Estimated by a model fitted to DFT

With estimated r²SCAN+rVV10, we obtain for P4/mmm SrNb4O6(001) on Pnma TiB(001) a work per unit area to separate the interface into two free surfaces of 2.92 J/m^2.
With estimated r²SCAN+rVV10, we obtain for hexagonal yttrium disilicide (11-20) with a rhombohedral bismuth (01-15) overlayer a work per unit area to separate the interface into two free surfaces of 0.68 J/m^2.
Calculations on cubic germanium (111) with a monoclinic Zn3Mo2O9 (001) overlayer with estimated r²SCAN+rVV10 yield a work per unit area to separate the interface into two free surfaces of 1.17 J/m^2.
Calculations on orthorhombic platinum dioxide (010) with a cubic strontium titanate (110) overlayer with estimated r²SCAN+rVV10 yield a work per unit area to separate the interface into two free surfaces of 2.08 J/m^2.